Rough figures, taken from calculations and perturbed at random

formula	space group	case	theory	result
m-HfO$_{2}$	-	complex of lanthanum incorporated on the hafnium sublattice and tungsten incorporated on the hafnium sublattice	approximate DFT-HSE06	binding energy (positive if they attract) (between neutral defects) 3.02 eV
wurtzite GaN	P6$_{3}$mc, #186	complex of silicon incorporated on the gallium sublattice and zinc incorporated on the gallium sublattice	approximate DFT-HSE06	binding energy (positive if they attract) (Fermi level at the valence band's top) 0 eV